Surrogate-model predictions

Vanadium in an interstitial position neighboring oxygen in an interstitial position in Si (silicon) was studied in surrogate hybrid DFT (HSE06), where its pair binding energy (O(i)× + vanadium(i)× -> (O(i)–vanadium(i))×, positive means attraction) equals 0.66 eV.

Vacancy-mediated titanium diffusion in SiC [P63mc] (4H, on Si's site, paired with a vacancy of Si, charge -4) was studied in surrogate r2SCAN, where its activation energy for migration equals 3.56 eV.

Within ML-estimated HSE06, interstitial Ni beside S on the O site in m-HfO2 is found to have a pair binding energy (S_O(0) + Ni_i(-2) → S_O–Ni_i(-2)) of 0.88 eV.

Substitutional Sr on the Al site in the first coordination shell of Sr at a site normally held by Al in α-Al2O3 was studied in ML-predicted HSE06, where its binding energy (positive if they attract) (Sr_Al(0) + Sr_Al(+1) → Sr_Al–Sr_Al(+1)) equals 1.17 eV.